Estimated by a model fitted to DFT

trigonal Ta2C (0001) on a rhombohedral Ge4As2Te7 (0001) substrate | estimated r2SCAN+rVV10 (remark: this method failed a lab check: work of separation) | work per unit area to separate the interface into two free surfaces 2.19 J/m²
I-4 Ni3P(110) on P4/mmm BaNb4O6(001) | estimated r2SCAN+rVV10 | work per unit area to separate the interface into two free surfaces 1.56 J/m²
tetragonal MnPd (101) on a C49 ZrSi2 (021) substrate | estimated r2SCAN+rVV10 | work per unit area to separate the interface into two free surfaces 3.07 J/m²
cubic LaPd3 (110) on a cubic Cs2TeCl6 (110) substrate | estimated r2SCAN+rVV10 (remark: this method failed a lab check: work of separation) | work per unit area to separate the interface into two free surfaces 1.7 J/m²
Pm-3m CoGa(110) on Pnma GdScO3(100) | estimated r2SCAN+rVV10 (remark: this method failed a lab check: work of separation) | work per unit area to separate the interface into two free surfaces 1.24 J/m²
Pd(001) on TiO2(001) (anatase structure) | estimated r2SCAN+rVV10 (remark: this method failed a lab check: a work of adhesion's change between two substrates) | reversible work per unit area to separate the interface into two free surfaces 1.39 J/m²
β-YSF (0001) on a hexagonal TlInS2 (0001) substrate | estimated r2SCAN+rVV10 | work per unit area to separate the interface into two free surfaces 0.43 J/m²
tetragonal NbAs (101) on a cubic GaSb (110) substrate | estimated r2SCAN+rVV10 (remark: this method failed a lab check: work of separation) | work per unit area to separate the interface into two free surfaces 1.64 J/m²
P63/mmc WSe2(0001) on P-4m2 AlInP2(100) [zincblende (110)] | estimated r2SCAN+rVV10 | work per unit area to separate the interface into two free surfaces 0.29 J/m²
fcc Al (110) on a cubic CeO2 (110) substrate | estimated r2SCAN+rVV10 (remark: this method failed a lab check: work of separation) | work per unit area to separate the interface into two free surfaces 2.49 J/m²
L12 ScRh3 (100) on a tetragonal Pd4Se (110) substrate | estimated r2SCAN+rVV10 | work per unit area to separate the interface into two free surfaces 3.65 J/m²
orthorhombic TiSi (110) on a tetragonal InBi (102) substrate | estimated r2SCAN+rVV10 | work per unit area to separate the interface into two free surfaces 1.28 J/m²
Pm-3m YAg(111) on Fm-3m Co2FeGa(111) | estimated r2SCAN+rVV10 | work per unit area to separate the interface into two free surfaces 3.49 J/m²
tetragonal Ta4N5 (100) on an orthorhombic PtSi (100) substrate | estimated r2SCAN+rVV10 | work per unit area to separate the interface into two free surfaces 2.61 J/m²
FeB-type ZrGe (001) on a L12 VIr3 (110) substrate | estimated r2SCAN+rVV10 | work per unit area to separate the interface into two free surfaces 3.98 J/m²
Fm-3m Cu(111) on Fd-3m PrPt2(111) | estimated r2SCAN+rVV10 | work per unit area to separate the interface into two free surfaces 2.86 J/m²
hexagonal Sr (10-10) on a hexagonal WS2 (0001) substrate | estimated r2SCAN+rVV10 (remark: this method failed a lab check: work of separation) | work per unit area to separate the interface into two free surfaces 1.02 J/m²
monoclinic TaSb2 (001) on a fcc Ni (111) substrate | estimated r2SCAN+rVV10 | work per unit area to separate the interface into two free surfaces 3.81 J/m²
Fd-3m YRh2(111) on P-6m2 ZrTe(10-10) | estimated r2SCAN+rVV10 | work per unit area to separate the interface into two free surfaces 1.96 J/m²
cubic HfRu (110) on a hexagonal Ru7B3 (11-20) substrate | estimated r2SCAN+rVV10 | work per unit area to separate the interface into two free surfaces 5.19 J/m²
A15 Nb3Te (110) on a tetragonal BaWO4 (101) substrate | estimated r2SCAN+rVV10 (remark: this method failed a lab check: work of separation) | work per unit area to separate the interface into two free surfaces 1.23 J/m²
rock-salt TbTe (100) on a tetragonal SrGa4 (112) substrate | estimated r2SCAN+rVV10 | work per unit area to separate the interface into two free surfaces 1.06 J/m²
hexagonal Co (10-10) on an orthorhombic BaZnF4 (110) substrate | estimated r2SCAN+rVV10 (remark: this method failed a lab check: work of separation) | work per unit area to separate the interface into two free surfaces 0.86 J/m²
tetragonal Mo5Si3 (110) on a hcp Er (0001) substrate | estimated r2SCAN+rVV10 | work per unit area to separate the interface into two free surfaces 3.62 J/m²
fcc Pt (111) on a rhombohedral KYS2 (0001) substrate | estimated r2SCAN+rVV10 (remark: this method failed a lab check: work of separation) | work per unit area to separate the interface into two free surfaces 0.45 J/m²
tetragonal BaO2 (001) on a perovskite CaSnO3 (001) substrate | estimated r2SCAN+rVV10 | work per unit area to separate the interface into two free surfaces 0.79 J/m²
tetragonal CoPt (101) on an orthorhombic Rb2S5 (001) substrate | estimated r2SCAN+rVV10 (remark: this method failed a lab check: work of separation) | work per unit area to separate the interface into two free surfaces 1.68 J/m²
bcc Mo (110) on a defect chalcopyrite ZnAl2Se4 (001) substrate | estimated r2SCAN+rVV10 (remark: this method failed a lab check: work of separation) | work per unit area to separate the interface into two free surfaces 1.85 J/m²
rutile RuO2 (101) on a monoclinic NbAs2 (20-1) substrate | estimated r2SCAN+rVV10 | work per unit area to separate the interface into two free surfaces 1.87 J/m²
rhombohedral PtTe (0001) on a fcc Al (111) substrate | estimated r2SCAN+rVV10 | work per unit area to separate the interface into two free surfaces 0.83 J/m²
cubic Rb2O (111) on an InSe (0001) (P6_3/mmc) substrate | estimated r2SCAN+rVV10 | work per unit area to separate the interface into two free surfaces 0.32 J/m²
rhombohedral Bi (0001) on a cubic LaRh2 (111) substrate | estimated r2SCAN+rVV10 | work per unit area to separate the interface into two free surfaces 2.14 J/m²